Machine-learning estimates, not calculations

silicon, Pd on Si's site next to Pt on Si's site by ML-estimated HSE06 (remark: shallow levels aren't counted) => (+1/0) level measured from the valence band maximum 0.27 eV
theta-Al2O3, O_Al-Ni_i pair by ML-estimated HSE06 (remark: shallow levels aren't counted) => transition level below conduction band (+2/+1) 5.15 eV
3C-SiC, Ge on the Si site beside substitutional Cu on the C sublattice by ML-predicted HSE06 => energy lowering upon pairing, Cu_C(-1) + Ge_Si(0) → Cu_C–Ge_Si(-1) 0.16 eV
monoclinic ZrO2 [P21/c], Ca substituting for Zr next to a single Be atom replacing Zr by surrogate HSE06 => charge-neutral pair binding energy 1.54 eV